Surrogate-model predictions.

According to ML-r2SCAN+rVV10, Ge8Sb20Se72 glass (remark: a learned potential made the glass) has a Young modulus of 17 GPa.
At the ML-DFT-r2SCAN level, Lu3Zr on amorphous Al2O3 (remark: a learned potential made the glass; this method failed a lab check) shows an effective work function of 3.4 eV.
According to ML-DFT-r2SCAN, CaNaO7PrSi2 (P2_1/m, monoclinic) (remark: without LO-TO splitting) has a highest-frequency Γ mode without LO–TO splitting of 1051 cm^-1.
At the ML-DFT-r2SCAN level, Sn10Ge29Si13Te48 glass (remark: a learned potential made the glass) shows a static relative permittivity εr of 27.
At the ML-RPBE level, C3FeMn(131) (Cmcm, orthorhombic) shows a RPBE-calculated adsorption energy E_ads for OH of -0.3 eV.
At the ML-DFT-r2SCAN level, Ti-doped Mo at 600 K shows a ΔG_seg (bulk → GB) of -0.1 eV.
At the ML-r2SCAN+rVV10 with HSE06 band edges level, a film of K (110) on SiO2 (111) (α-cristobalite structure) shows a ΦBn of 2.6 eV.
According to ML-DFT-r2SCAN, AgAu3O8Sc4 (P6_3/mmc, hexagonal) has a bulk modulus K of 145 GPa.
According to ML-DFT-r2SCAN, AgAl2Ga2Y (P-3m1, trigonal) has a plasma frequency of 5.3 eV.
According to ML-r2SCAN+U, H3HoNiO7S (Pnma, orthorhombic) (evaluated at temperature T = 300 K) has a κL (isotopically pure) of 2.2 W/(m K).
According to ML-r2SCAN+rVV10, monolayer MoTe2 on IrO2(110) has an unrelaxed interfacial cleavage energy of 0.6 J m-2.
According to ML-DFT-r2SCAN, P-doped Rh at 650 K has a ΔG_seg (bulk → GB) of -1.5 eV.
At the ML-r2SCAN+rVV10 level, amorphous Ta50S28Sb12Se10 (remark: a learned potential made the glass) shows a formation energy of -0.5 eV per atom.
According to ML-DFT-r2SCAN, N16O8SbTa8Y7(01-2) (P1, triclinic) has a surface energy per unit area of 1.5 J m-2.
According to ML-DFT-r2SCAN, Sc2TcAl (Fm-3m) has an estimated energy band gap of 0.0 eV.
At the ML-DFT-HSE06 level, F12HI2Rb (I4/mcm, tetragonal) shows a high-frequency relative permittivity of 2.1.
According to ML-r2SCAN+rVV10, AgHg2AlS4 (I-4) has an estimated energy band gap of 0.8 eV.
At the ML-DFT-r2SCAN level, the (311) surface of UTi7N8 (Fm-3m) shows a work function φ of 3.0 eV.
At the ML-DFT-r2SCAN level, amorphous K48Ta24Bi22Si6 (remark: a learned potential made the glass) shows a formation energy of -0.2 eV per atom.
At the ML-r2SCAN+rVV10 with HSE06 band edges level, tetragonal CuInSe2 (110) covered by wolframite InNbO4 (110) shows an Ev(InNbO4) - Ev(CuInSe2) of -2.8 eV.
According to ML-r2SCAN+rVV10, a film of Cu3Au (111) on Ta2B (101) (CuAl2 structure) (remark: this method failed a lab check) has a work of separation of 3.8 J m-2.
According to ML-r2SCAN+U, Mo and La on each other's sites in La2MgMoO6 (P2_1/c, monoclinic) (charge: 0) has an energy required to interchange two atoms on nearby lattice sites of 3.1 eV.
At the ML-DFT-r2SCAN level, Ir2MoPd6(2-1-11) (P-31m, trigonal) shows a work function φ of 5.2 eV.
At the ML model of a dielectric-dependent hybrid with spin–orbit coupling level, a BaZr0.75Hf0.25O3/KNb0.5Sb0.5O3 heterostructure (substrate: Sr0.5Pb0.5HfO3(001)) (remark: this method failed a lab check) shows an Ec(KNb0.5Sb0.5O3) - Ec(BaZr0.75Hf0.25O3) of -1.3 eV.
At the ML-r2SCAN+rVV10 level, monolayer GaTe on PdBi2 shows an unrelaxed interfacial cleavage energy of 0.3 J m-2.
According to ML-r2SCAN on a learned potential's paths, Li migration by the vacancy mechanism in Li2SeO3 (P21/c) (charge: 1, path: the easiest) has a diffusion barrier of 0.5 eV.
According to ML-DFT-r2SCAN, amorphous Fe52B31C17 (remark: a learned potential made the glass; the modulus is about 15% above a fully relaxed glass's) has a Young modulus of 223 GPa.
At the ML-r2SCAN+rVV10 level, S3SiSn (P2_1/c, monoclinic) shows a conduction-band effective mass of 0.8 m_0.
According to ML-r2SCAN+U, Mo and Ca on each other's sites in CaF6InMo (P-31c, trigonal) (charge: 0) has an energy required to interchange two atoms on nearby lattice sites of 0.8 eV.
According to ML-r2SCAN+rVV10, rhombohedral CaUO4 (11-20) with a rhombohedral LaAlO3 (10-14) overlayer (remark: this method failed a lab check) has a work of separation of 1.5 J m-2.
According to ML-DFT-r2SCAN, the (111) surface of Fe3GaTa2 (P4/mmm) has a work function φ of 4.2 eV.
According to ML-DFT-r2SCAN, a-ZrO2 covered by Mn3Hf (remark: a learned potential made the glass; this method failed a lab check) has an effective work function of 3.9 eV.